Values estimated by a neural network for known or invented materials (not first-principles results).

Calculations on MnCuSn in Amm2 with ML-DFT-r2SCAN yield a bulk modulus divided by modulus of rigidity of 1.9. With ML-DFT-r2SCAN, we obtain for Mg2YMoS6 in R3 a Poisson ratio of 0.32.